Estimates, from a fitted model

# ML-estimated enthalpy of formation ΔH_f [eV atom⁻¹]; ML-estimated shear modulus μ [GPa]
H1 S2 Tb1 | -1.56 26
Ca2 Si3 | -0.43 37
Nd0.26Gd0.74AlTe3 | -1.12 19
Cu1 Na1 Se2 | -0.59 13
Cs9 H11 Mg2 Sr2 Te3 | -0.70 10
Ag1 Cl3 Rb2 | -1.72 8
Bi3In5O12 | -1.64 51
Mg5O12 | -1.91 76
Br6 Cs2 Na1 Pr1 [Fm-3m] | -2.17 8
Ga7 S10 | -1.07 25
Zr₀.₀₂₅₅Lu₀.₀₀₈₅Mo₀.₈₁₆B₂ [P6/mmm] | -0.40 180
VPd | -0.20 90
Ba1 O3 Tc1 | -2.46 78
K2 O3 Ti1 | -2.69 24
Rh5 Yb1 | -0.27 80
InPH₂C₂O₈ | -1.64 16
In1 Ir1 | -0.20 50
Cu1 Fe1 Ti2 | -0.18 54
Rb3MoAs3 | -0.48 9
Ag2 O5 Si1 Zn2 | -1.68 26
In2 Re1 | 0.06 57
Al2 S5 Sr2 | -1.90 25
PbF0.5904O1.3776 | -1.34 35
Ce1 Ni4 | -0.34 55